Estimates, from a fitted model

Columns: ML-estimated energy gap [eV]; ML-estimated formation enthalpy [eV atom⁻¹]; ML-estimated T_m [kelvin]; ML-estimated volume per atom [Å^3]
GaN₀.₉O₀.₁ | 3.16, -0.81, 2163, 11.57
InSb₂Te₄ | 0.41, -0.22, 812, 31.6
Cr₂MgTe₄ | 0.71, -0.58, 1336, 26.8
AsBrO₂F₆ | 4.22, -1.42, 319, 15.08
CrPSe4 | 0.99, -0.40, 1007, 23.1
S₀.₇O₀.₃ | 2.86, -0.48, 348, 22.1
CsPrS4Si | 3.69, -1.70, 1383, 27.5
PtTiBa₂O₆ | 2.04, -2.61, 1986, 13.36
Mo₅Cs₄As₂Se₂₂ | 1.36, -0.58, 898, 30.0
CuYP₂S₆ | 2.42, -0.90, 1113, 21.4
TlGeO₂ | 2.91, -1.35, 996, 17.43
Ag4S3 | 1.07, -0.11, 867, 19.89
Rb₃Cd₀.₂Pb₀.₈Cl₅ (Pnma, orthorhombic) | 4.07, -1.89, 807, 32.9
Y₂Ta₂SrO₉ | 4.68, -3.54, 2202, 13.25
V₀.₆Fe₀.₄AsSe | 0.25, -0.53, 1222, 17.75
YAlS3 | 3.26, -1.87, 1415, 21.8